crystalline Nb3Ru/a-Al2O3, with 2 interfacial O atoms per nm²; ML-r2SCAN meta-GGA (remark: a learned potential made the glass; this method failed a lab check); Φm,eff: 4.1 eV
tetragonal ordered ZnTe0.5Se0.5 [I-42d], (102)-oriented surface; ML-r2SCAN+rVV10; ionization potential: 5.7 eV
amorphous Al42Si30Y28 oxynitride with 15% N; ML-r2SCAN meta-GGA (remark: a learned potential made the glass); E_form: -3.0 eV per atom
Ca6In5Ge [Cmmm], (010) surface; ML-r2SCAN meta-GGA; work function: 3.2 eV
orthorhombic HfMn2Al10 [Cmcm]; ML-r2SCAN meta-GGA; predicted bandgap: 0.0 eV
monoclinic PuAu2GaSb [P2_1/m]; ML-r2SCAN meta-GGA; formation energy per atom: -0.5 eV per atom
tetragonal Y3Mn6Be2GaSi8 [P-42m], (100)-oriented surface; ML-r2SCAN meta-GGA; surface formation energy: 1.5 J/m2
CaNbSbO6 [P-31c]; ML-HSE06 hybrid DFT; predicted bandgap: 4.4 eV
In0.4375Ga0.5625As0.5P0.5/GaAs heterojunction, (001) orientation, at the in-plane lattice constant of Si; ML-HSE06 + SOC (remark: this method failed a lab check); valence band discontinuity ΔEv (positive if higher in In0.4375Ga0.5625As0.5P0.5): -0.1 eV
Ni(001) on KBr(001) (rock salt structure); ML-r2SCAN+rVV10 (remark: this method failed a lab check); work of interfacial separation per unit area: 0.6 J/m2
Zn0.875Mg0.125O/Al0.6875In0.3125N heterojunction, (0001) orientation, at the in-plane lattice constant of GaN; ML-HSE06 + SOC (remark: this method failed a lab check); valence band discontinuity ΔEv (positive if higher in Mg0.125Zn0.875O): 0.0 eV
orthorhombic Y8ScIr2C10 [Imm2]; ML-r2SCAN meta-GGA; formation energy per atom: -0.5 eV per atom
Sn(100)/InTaO4(−111) stack; ML-r2SCAN+rVV10 with HSE06 band edges; electron Schottky barrier: 1.9 eV
cubic MnSc2O4 [Fd-3m]; ML-r2SCAN meta-GGA; shear modulus G: 66 GPa
orthorhombic NaZnAl2N3 [Pnnm]; ML-r2SCAN meta-GGA; predicted bandgap: 2.3 eV
Pr4NdYW2N10 [P-1]; ML-r2SCAN meta-GGA; CBM effective mass: 1.0 m₀